Predictions of a model fitted to DFT (not calculations)

[an ML model of the study of adsorption in HSE06+D4 (starting from r2SCAN's structures)] (110) CoGaTeO6 surface in C2/c: hydrogen adsorption energy E_ads at the HSE06-D4 level = -2.28 eV
[an ML model of the study of adsorption in HSE06+D4 (starting from r2SCAN+rVV10's structures)] Nb4O5 in I4/m, (001) surface: carbon adsorption energy E_ads at the HSE06-D4 level = 1.54 eV
[an ML model of the study of adsorption in HSE06 (starting from r2SCAN+rVV10's structures)] (010) Ce2CuGe surface in Pmn21: HSE06 adsorption energy of S = -3.06 eV
[ML-RPBE] (21-30) Ta2CN surface in P-6m2: Cl adsorption energy (RPBE) = -2.32 eV
[an ML model of the study of adsorption in HSE06+D4 (starting from r2SCAN's structures)] AgTaO3 in F-43m, (110) surface: oxygen adsorption energy E_ads at the HSE06-D4 level = 2.73 eV
[an ML model of the study of adsorption in HSE06 (starting from r2SCAN's structures)] (001) Ni2ScSbO6 surface in P-4m2: HSE06 adsorption energy of H = -0.23 eV
[ML-RPBE] Y4SiS3 in Cmmm, (100) surface: N adsorption energy (RPBE) = -0.39 eV
[ML-RPBE] (111) YPt3P surface in P4mm: H adsorption energy (RPBE) = -0.26 eV
[ML-DFT-r2SCAN] ZnNi21In6N7 in R-3, (3-1-21) surface: H adsorption energy (r2SCAN) = -0.59 eV
[ML-RPBE] (001) La2CoGa7 surface in P-4m2: H adsorption energy (RPBE) = -0.22 eV
[an ML model of the study of adsorption in HSE06 (starting from r2SCAN's structures)] (100) Ag4TeS5 surface in P-1: HSE06 adsorption energy of H = 0.08 eV
[ML-DFT-r2SCAN] (110) Li2SiSeS2 surface in Cmc21: *H2O adsorption energy ΔE from r2SCAN = -0.96 eV